Neural-network predictions for known or invented materials (not first-principles results)

[ML-r2SCAN+rVV10] orthorhombic Sc5ThTe4 (Immm): ωp = 3.16 eV
[ML-r²SCAN] orthorhombic Ca5V4 (Pbam): ωp = 1.71 eV
[ML-r²SCAN] rhombohedral W8Sc3Hf (R3m): ωp = 4.33 eV
[ML-r²SCAN] orthorhombic HfCu2Y2 (Immm): ωp = 3.31 eV
[ML-r²SCAN] Sr10Al37Si14Ni7Pt2 (P-4m2): ωp = 2.58 eV
[ML-r²SCAN] RePt (P-6m2): ωp = 6.41 eV
[ML-r²SCAN] rhombohedral Mg3Rh5 (R-3m): ωp = 4.21 eV
[ML-r²SCAN] Pd3Ni4 (Immm): Drude plasma frequency calculated with r2SCAN = 6.14 eV
[ML-r2SCAN+rVV10] orthorhombic Bi2In6Ir (Amm2): ωp = 4.04 eV
[ML-r²SCAN] monoclinic FeCu2AsPd4Au (C2): ωp = 3.68 eV
[ML-r²SCAN] WNi6Nb5 (Immm): ωp = 4.25 eV
[ML-r²SCAN] triclinic ScCeSb (P-1): ωp = 1.46 eV
[ML-r²SCAN] hexagonal Rh3TiGe2 (P6_3/mmc): ωp = 3.30 eV
[ML-r²SCAN] monoclinic Ta2Y4Si3C3 (C2/c): ωp = 2.40 eV
[ML-r²SCAN] cubic GaIrMnNb (F-43m): ωp = 1.99 eV
[ML-r²SCAN] hexagonal Nb8V3B27Mo3 (P-6m2): ωp = 4.85 eV
[ML-r²SCAN] Mg5Pd4Pt (P4/mmm): ωp = 6.27 eV
[ML-r2SCAN+rVV10] hexagonal CuScP (P6_3/mmc): ωp = 3.15 eV
[ML-r²SCAN] orthorhombic AlZn2Mg (Cmcm): ωp = 6.65 eV
[ML-r²SCAN] Y2Au4Hg (C2/m): ωp = 4.06 eV
[ML-r²SCAN] YRe4Be4 (P42/nmc): ωp = 3.28 eV
[ML-r²SCAN] tetragonal BaInCu4Ge2Au7 (P4/mmm): ωp = 5.10 eV
[ML-r²SCAN] tetragonal ZnPt2Ni (P4/mmm): ωp = 6.04 eV
[ML-r2SCAN+rVV10] rhombohedral UEu3O6 (R-3): ωp = 0.44 eV
[ML-r²SCAN] Co2Se3 (P21/m): ωp = 1.02 eV
[ML-r²SCAN] monoclinic Fe12Ga3InGe8 (Cm): ωp = 1.86 eV
[ML-r²SCAN] Ta6WRh (I4/mmm): ωp = 5.11 eV
[ML-r²SCAN] rhombohedral Zn9Ta2Ac (R-3m): ωp = 3.28 eV
[ML-r²SCAN] BaPdSn2Si (I4mm): ωp = 4.35 eV
[ML-r²SCAN] tetragonal Al2PtCoFe2Li2 (P-4m2): ωp = 3.74 eV
[ML-r²SCAN] tetragonal LaSr12Ba3 (P4/mmm): ωp = 1.47 eV
[ML-r²SCAN] tetragonal Rh4Sn12Ni9Co3Ba10 (P4/mmm): ωp = 2.01 eV